Q: What does ML-r2SCAN give for the (103) face of AgAlCo₂Se₄ in I4̄2m (from the bulk band edges)?
A: The EA is 4.62 eV.

Task: estimate the ML-HSE06 result for the (011) face of Hf₂MgO₅ in C2/c (from the bulk band edges).
Answer: EA 1.72 eV

Task: estimate the ML-r2SCAN result for the (110) face of AsCdO₅Sc in C2/c (from the bulk band edges).
Answer: EA 4.52 eV

Q: What does ML-r2SCAN+rVV10 give for the (010) face of KLuSe₃Zn in Cmcm (from the bulk band edges)?
A: The EA is 0.88 eV.

Q: What does ML-r2SCAN give for the (01-18) surface of Ag3NSO3 in R-3m (from the bulk band edges)?
A: The EA is 4.25 eV.

Task: estimate the ML-r2SCAN+U result for the (101̄0) face of AlLa₃MgO₇ in P6₃ (from the bulk band edges).
Answer: EA 0.74 eV

Task: estimate the ML-r2SCAN result for the (711̄) face of O₈Sc₄Ti in C2/m (from the bulk band edges).
Answer: EA 3.56 eV

Q: What does ML-r2SCAN give for the (21̄1̄6) face of F₈MgN₂RuSi₂ in R3̄ (from the bulk band edges)?
A: The EA is 6.02 eV.

Q: What does ML-r2SCAN give for the (010) face of BeTe₂Zn in Pca2₁ (from the bulk band edges)?
A: The EA is 2.93 eV.

Task: estimate the ML-HSE06 result for the (101) face of AsLaO₁₀Te₃ in I4₁/amd (from the bulk band edges).
Answer: EA 2.66 eV

Q: What does ML-r2SCAN give for the (100) surface of Zn2O(SO4) in C2/m (from the bulk band edges)?
A: The EA is 3.56 eV.

Task: estimate the ML-HSE06 result for the (310) surface of Bi3Al5O12 in Ia-3d (from the bulk band edges).
Answer: EA 2.20 eV

Task: estimate the ML-HSE06 result for the (111̄) face of LaO₄Sb in C2/c (from the bulk band edges).
Answer: EA 2.26 eV

Task: estimate the ML-HSE06 result for the (001) face of AlO₆Rh₃ in P1̄ (from the bulk band edges).
Answer: EA 4.05 eV

Q: What does ML-HSE06 give for the (120) face of O₅Y₂Zn₂ in Pca2₁ (from the bulk band edges)?
A: The EA is 2.28 eV.

Task: estimate the ML-r2SCAN+rVV10 result for the (010) face of BeMgS₂ in Pmn2₁ (from the bulk band edges).
Answer: EA 2.70 eV